Estimates, from a fitted model

ML-estimated Debye temperature [K]
lanthanum oxide LaO<sub>2</sub> is 412
HfPd<sub>2</sub>Ga intermetallic is 188
manganese lanthanum silicide Mn<sub>3</sub>LaSi is 339
LaNi2P0.6Ge1.4 is 330
Ga<sub>2</sub>Fe intermetallic is 401
ytterbium iridium phosphide YbIr<sub>2</sub>P<sub>2</sub> is 259
Cl<sub>0.116</sub>Sb<sub>0.464</sub>Bi<sub>1.34</sub>S<sub>3.08</sub> is 191
Hf<sub>0.48</sub>Ta<sub>0.52</sub> intermetallic [Im-3m, No. 229] is 157
cadmium osmium tantalum oxide Cd<sub>2</sub>Os<sub>1.92</sub>Ta<sub>0.08</sub>O<sub>7</sub> is 425
lanthanum ruthenium silicide La<sub>2</sub>Ru<sub>3</sub>Si<sub>5</sub> is 397
In<sub>3</sub>Pd intermetallic is 209
BNaS<sub>2</sub>TeZn is 233
Ce<sub>2</sub>InCo<sub>2</sub> intermetallic is 216
Mg<sub>1.98</sub>Li<sub>0.02</sub>Ge<sub>0.81</sub>Sn<sub>0.19</sub> [Fm-3m, No. 225] is 448
Ca<sub>3</sub>O<sub>6</sub>PtZn is 438
SiAlPdRu [F-43m, No. 216] is 385
YCo<sub>4</sub>Cr intermetallic is 357
KRbZrTe3 is 137
niobium nickel phosphide Nb<sub>2</sub>NiP<sub>12</sub> is 596
LaSi3 is 405
calcium ruthenium sulfide Ca<sub>4</sub>RuS<sub>6</sub> is 308
Ni<sub>0.3</sub>Pd<sub>0.7</sub> intermetallic is 317
CdCuAs is 216
lanthanum cobalt nitride La<sub>3</sub>Co<sub>3</sub>N<sub>4</sub> is 371